# Values estimated by a neural network

Task: estimate the ML-r2SCAN meta-GGA result for YMg₅Zn₄ (Fm3̄m, #225).
Answer: ε″(633 nm) 24.5

Task: estimate the ML-r2SCAN meta-GGA result for Ca₃Ni₂Al₉ (Immm, #71).
Answer: ε″(633 nm) 21.7